Estimates, from a fitted model

# ML-estimated index of refraction; ML-estimated formation enthalpy [eV per atom]; ML-estimated bulk modulus [GPa]
Ba2Y2PdTe2O12, 2.0 -2.45 116
cubic Cu$_{2}$F$_{6}$OZn$_{2}$ (Fd$\bar{3}$m), 1.6 -2.08 99
Ba$_{3}$N$_{6}$Si$_{2}$Zn$_{2}$, 2.3 -1.00 101
Na2CaGeO4, 1.6 -2.39 65
trisodium phosphate, 1.5 -2.51 55
PtAu2S5, 3.8 -0.17 49.7
Sn2Se4S3, 3.2 -0.34 27.1
Nd3Si2Te8Br, 3.2 -1.07 36.7
C$_{2}$MgO$_{6}$Sr, 1.6 -2.43 83
F$_{2}$MgO$_{2}$Rb$_{4}$, 1.6 -2.35 34.2
SbBrO, 2.3 -1.13 25.0
Cs$_{2}$Mo$_{3}$O$_{12}$RbY, 1.7 -2.44 31.9
Cs2Tl7H5O14, 2.2 -0.96 66
NbNaTeO6, 2.0 -2.02 80
Sn0.516Cd0.1592Ni0.2388Ba0.085F2, 1.7 -2.45 42.5
GdO$_{6}$WY, 2.1 -3.25 145
AuNa$_{5}$S$_{12}$, 2.2 -0.62 22.1
cubic O$_{6}$RbReW (Fd$\bar{3}$m), 2.0 -2.02 124
Ag$_{2}$O$_{2}$Zn, 2.5 -0.75 102
TbZr2SF9, 1.7 -3.84 71
NaBe4AsO7, 1.6 -2.60 93
Ba$_{0.4}$Ca$_{0.6}$TiO$_{3}$, 2.3 -3.45 148
tetragonal F$_{4}$MgSn (I4/mcm), 1.6 -3.03 36.9
KMgCl3, 1.6 -2.29 29.3
NaO$_{6}$Si$_{2}$Y, 1.6 -3.29 89
LiMnH2C3O7, 1.6 -1.51 44.1
SrTi2SiSe3O13, 2.0 -2.21 62
HfPd$_{2}$S$_{4}$, 3.6 -0.96 85
Ba$_{0.01}$Sr$_{3.99}$PdO$_{6}$, 2.1 -2.50 112
Cr$_{2}$O$_{12}$Pt$_{3}$Si$_{3}$, 2.2 -2.07 186
Zn$_{0.0775}$Ni$_{0.2325}$Sr$_{0.38}$Ba$_{0.31}$F$_{2}$, 1.5 -3.59 63